Machine-learning estimates, not calculations

crystal & method & remark & work per unit area to separate the interface into two free surfaces [J/m2] \\
\hline
PrB6(111)/ZnSe(110) interface & ML-estimated r2SCAN+rVV10 & this method failed a lab check: work of separation & 0.51 \\
Si2N2O(110)/Ba2OTe(001) interface & ML-estimated r2SCAN+rVV10 & - & 1.73 \\